# Properties predicted by machine learning (not calculations)

Compound; Space group; System; Theory; Remark; Result
PdGd6Ga2O8; Fm-3m; (1 1 0) face, from the bulk band edges; ML-r2SCAN; -; valence band maximum below the vacuum level 2.81 eV
ScPt3B; Pm-3m; -; ML-PBEsol + spin-orbit coupling; -; room-temperature resistivity 43.4 micro-ohm cm
ScHg2AlS4; I-42m; -; ML-r2SCAN; without LO-TO splitting; ω_max(Γ) 437 cm^-1
Sr(OLi)2 (2L); -; -; ML-r²SCAN+rVV10; this method failed a lab check; work of separation W_sep 0.385 J/m²
Ir3Ge; Pm-3m; -; ML-r2SCAN; -; predicted Eg 0.00 eV
hexagonal AuSn (10-11) contact on tetragonal AgInSe2 (110); -; -; ML-r²SCAN+rVV10 with HSE06 band edges; this method failed a lab check; electron Schottky barrier -0.02 eV
NdPtGe2; Cmcm; (131) surface; ML-RPBE; -; RPBE adsorption energy of H 0.10 eV
SiS2; Fdd2; Zn-on-S substitution (ZnS); ML-r²SCAN+rVV10 with HSE06 band edges; further charges may be stable; ε(0/-) − Ev 3.06 eV
InxAl1−xAs (x = 0.1875)/InP heterojunction on GaAs(110); -; -; ML-HSE06 + spin-orbit coupling; this method failed a lab check; conduction band offset Ec(InP) − Ec(In0.1875Al0.8125As) -0.25 eV
V2InFeCo7Se3; I4/mmm; -; ML-r2SCAN; -; B0 70 GPa
Ta2Pd3Te5 (2L); -; -; ML-r²SCAN+rVV10; this method failed a lab check; work of separation W_sep 0.355 J/m²
Nb; -; dilute Ga impurity; ML-r2SCAN; -; ΔH_sol (elemental solute reference) -0.79 eV
ZnWO3F2; Cmcm; Gd on Zn's site; ML-DD-RSH-CAM; "further charges may be stable; 4f levels left out"; ε(+/0) − Ev 5.91 eV
amorphous Al0.6Ge0.4O1.7/single-layer MoS2 stack; -; -; ML-r²SCAN with hybrid band edges; "a learned potential made the glass; this method failed a lab check"; CBO (Al0.6Ge0.4O1.7 minus MoS2) 1.28 eV
body-centered tetragonal In (110)/2H-AgAlO2 (11-20) stack; -; -; ML-r²SCAN+rVV10; this method failed a lab check; W_sep 1.17 J/m²
AgSc(SeO4)2; R-3; -; ML-r2SCAN; -; B0 41.1 GPa
Sr2Gd2W2S5O6; P4/mmm; -; ML-r2SCAN; -; B0 89 GPa
MgSc2O4; Cmcm; -; ML-r2SCAN; without LO-TO splitting; ω_max(Γ) 689 cm^-1
Ta2CoTe12Pt4; P-6m2; -; ML-r2SCAN; -; predicted Eg 0.00 eV
TaIrO4; I41md; -; ML-r²SCAN+U, with HSE06's ε∞; -; static dielectric constant ε0 23.0
Li2CdBr4; C2/m; -; ML-r²SCAN+rVV10; -; effective hole mass 1.60 m_0
fcc Au (111) contact on triclinic CaGe2O5 (10-1); -; -; ML-r²SCAN+rVV10 with HSE06 band edges; this method failed a lab check; electron Schottky barrier 2.05 eV
SrBeO2; P3121; neutral vacancy on the O sublattice (VO), O-rich limit; ML-r2SCAN; -; ΔEf 7.02 eV
Ga(010) on Ta3N5(110) (pseudobrookite structure); -; -; ML-r²SCAN+rVV10; this method failed a lab check; W_sep 1.22 J/m²